Surrogate-model predictions

formula & functional & remark & result \\
\hline
AuZn (110) (Pm-3m) grown on V$_{3}$S (100) (I-42m) & ML-estimated r²SCAN+rVV10 & - & ideal work of separation (W$_{sep}$) 2.7 J m-2 \\
Ir (001) in contact with Nb-ended 211 MAX-type Nb$_{2}$AlC (0001) & ML-estimated r²SCAN+rVV10 & this method has passed no lab check, and failed one on pairs that react & separation work 7 J m-2 \\